Surrogate-model predictions

When substitutional Cu on the Si sublattice diffusing with a Si vacancy in the -1 charge state in 4H-SiC is calculated with surrogate HSE06, the migration energy is 4.33 eV. When Be on Y moving with a neighbouring V_Y carrying total charge -4 in rhombohedral YOF is calculated with surrogate HSE06, the diffusion barrier is 2.45 eV. When S_Se with a neighbouring V_Se, q = -2 in ZnSe (F-43m) (zinc-blende) is calculated with ML-estimated r2SCAN, the activation energy for migration is 2.51 eV. When Co atom at an interstitial site in charge state 0 in wurtzite GaN is calculated with ML-estimated r2SCAN, the rate-limiting migration barrier is 0.66 eV. We ran estimated HSE06 on Sb migration by the interstitial mechanism in CaF2 (Fm-3m) (fluorite-type, charge +3) and found that its hopping barrier for long-range diffusion is 1.99 eV. We ran surrogate HSE06 on the +2 state of the Ta interstitial in Si (Fd-3m) (diamond-cubic) and found that its migration barrier is 2.41 eV. When P(O) diffusing via V(O), q = 0 in SiO2 (α-quartz) is calculated with ML-r2SCAN, the long-range migration barrier is 4.24 eV. We ran ML-HSE06 on migration of interstitial silicon in BAs (F-43m) (zinc-blende, charge 0) and found that its kinetic barrier to long-range diffusion is 1.24 eV. We ran ML-r2SCAN on vanadium interstitial migration in tetragonal hafnium silicate (#141) (zircon-type, singly positive) and found that its migration barrier is 0.79 eV. When the Be interstitial [+2] in C (diamond-cubic) is calculated with ML-predicted HSE06, the migration barrier is 1.16 eV. We ran ML-predicted r2SCAN on the -1 state of P atom at an interstitial site in ZnO (wurtzite) and found that its rate-limiting migration barrier is 1.18 eV. We ran ML-predicted r2SCAN on Si_int, q = +4 in zinc-blende GaAs and found that its migration barrier is 1.69 eV. When Cu_Ga + V_Ga complex in the -5 charge state in GaP (F-43m) (zinc-blende) is calculated with ML-r2SCAN, the migration barrier is 1.92 eV. We ran surrogate r2SCAN on the +2 state of Se_O–V_O pair in TiO2 (I41/amd) (anatase) and found that its rate-limiting migration barrier is 2.15 eV. We ran ML-r2SCAN on Se_F–V_F pair carrying total charge 0 in YF3 (Pnma) (orthorhombic) and found that its energy barrier for diffusion (excluding formation) is 1.61 eV. We ran estimated r2SCAN on N hopping via vacancies in AlAs (F-43m) (zinc-blende, on As's site, paired with a vacancy of As, charge +1) and found that its activation energy for migration is 2.59 eV. We ran estimated hybrid DFT (HSE06) on vanadium migration by the interstitial mechanism in AlN (P63mc) (wurtzite, charge 0) and found that its migration barrier is 2 eV. We ran ML-HSE06 on migration of interstitial I in GeO2 (P42/mnm) (rutile, charge +1) and found that its activation energy for migration is 0.84 eV. We ran ML-predicted r2SCAN on mobile interstitial Si [0] in litharge-type SnO and found that its diffusion barrier is 0.91 eV. When Br in interstitial configuration in charge state +3 in Ga2O3 (β-phase) is calculated with ML-predicted r2SCAN, the migration barrier is 0.69 eV. When interstitial palladium diffusion in HfO2 (P21/c) (monoclinic, charge +2) is calculated with surrogate r2SCAN, the hopping barrier for long-range diffusion is 3.71 eV. We ran surrogate r2SCAN on Hf migration by the interstitial mechanism in ZrSiO4 (I41/amd) (zircon-type, charge +2) and found that its migration energy is 0.47 eV. When diffusing Sn interstitials in the 0 charge state in Sc2O3 (Ia-3) (bixbyite) is calculated with estimated r2SCAN, the long-range migration barrier is 1.27 eV. When interstitially diffusing Ru with charge +2 in SiGe (ordered zinc-blende) is calculated with ML-r2SCAN, the diffusion barrier is 1.23 eV.